glassy 57.1SiO2–27.9La2O3–15Ta2O5 (mol%) by ML-r2SCAN+rVV10 (remark: a learned potential made the glass) → density 5.35 g/cm³
Nd10Lu3Sc3O24 in R-3 by ML-r2SCAN → bulk modulus 144 GPa
amorphous SiO2/HfO2 gate stack with 50% Ge–50% Zr oxide dipole layer by ML-r2SCAN (remark: a learned potential made the glass; this method failed a lab check; the HfO2 is largely crystalline) → threshold shift -0.083 V
V5Se4 in I4/m by ML-r2SCAN → bulk modulus 66 GPa
glassy Si53Ba47 by ML-r2SCAN with HSE06's shift (remark: a learned potential made the glass; this method failed a lab check) → estimated Tauc gap 1.91 eV
Tm3Ti3Cu6Ge5 in P6_3/mmc by ML-r2SCAN (remark: 4f levels left out) → estimated band gap 0.00 eV
Ga2O3 (100) [C2/m]/Cu2ZnSiTe4 (001) [I-42m] junction by ML-r2SCAN+rVV10 with HSE06 band edges → valence offset (film less substrate) -3.54 eV
Zr21Si2Ni6Ge13 in C2 by ML-PBEsol → phonon-limited resistivity at 300 K 151 μΩ cm
Sr2BiSbO6 in P2_1/c by ML-HSE06 → estimated band gap 3.26 eV
Mg2Zn3Sn2O9 in Cmcm by ML-r2SCAN (remark: without LO-TO splitting) → highest zone-center phonon 690 cm⁻¹
amorphous Zn64S26Ga10 oxide by ML-r2SCAN (remark: a learned potential made the glass) → static dielectric constant 9.9
Ga3AlN4 in I-42m by ML-r2SCAN → mean linear thermal expansion at 300 K 3.6 ppm/K